ML estimates for possibly hypothetical materials (not simulated directly):

an ML model of a dielectric-dependent hybrid+SOC predicts that the junction between LaSc₀.₇₅Al₀.₂₅O₃ and SrTiO₃ on a (001) BiInO₃ substrate (remark: this method failed a lab check) has a VBM of LaAl₀.₂₅Sc₀.₇₅O₃ relative to SrTiO₃ of -0.40 eV.
ML-DFT (r2SCAN) gives Y2RuAuGa4 (space group Amm2) a modulus of rigidity (G) of 46.5 GPa.
ML-r²SCAN+rVV10 predicts that Li2HgGeSe4 (space group I-42m) (remark: without LO-TO splitting) has a highest phonon wavenumber at q = 0 (without LO–TO splitting) of 358 cm-1.
ML-DFT (r2SCAN) gives La4Cu6MgS10 (space group P-1) an electronic contribution to the dielectric constant of 8.3.
ML-r²SCAN+D3 gives amorphous As₁₇S₈₃ (at.%) (remark: a learned potential made the glass) a ΔEf of 0.02 eV per atom.
ML-DFT (r2SCAN) gives Hf₃Ge₂P (space group Immm) a K0 of 133 GPa.
ML-OFR2 predicts that Mg6NiCu (space group Amm2) has an E_form of -0.01 eV per atom.
ML-DFT (r2SCAN) gives Cr in Ru at 400 K a free energy of grain boundary segregation of -0.19 eV.
ML-r²SCAN+U and HSE06 gives CuTl₂F₆ (space group Fm3̄m) an electronic contribution to the dielectric constant of 3.35.
ML-r²SCAN with HSE06 band edges predicts that a NbIr₃ contact to diamond(001) (remark: this method failed a lab check) has an n-type SBH of 4.37 eV.
an ML model of a learned potential gives amorphous Sb81La19 oxide a volumetric mass density of 4.81 g/cm^3.
ML-r²SCAN+rVV10 with HSE06 band edges gives RuAl(110) on AlPO4(10−12) (berlinite structure) an n-type SBH of 2.86 eV.
ML-DFT (r2SCAN) predicts that largely disordered ReAu on amorphous Al2O3 (remark: a learned potential made the glass; this method failed a lab check) has an effective workfunction Φ_eff of 4.81 eV.
ML-r²SCAN+rVV10 gives Pmn21 AgCd2GaS4(010) on I4/mmm Cs2HgO2(001) (remark: this method failed a lab check) an interface separation energy of 0.20 J/m².
ML-r²SCAN+U predicts that WMn₂CdO₆ (space group R3) has a predicted electronic band gap of 2.13 eV.
ML-DD-RSH-CAM predicts that a carbon-site vacancy in C₈H₁₄O₂N₂ (space group P1̄) (remark: further charges may be stable) has a (+/0) defect level above the top of the valence band of 1.98 eV.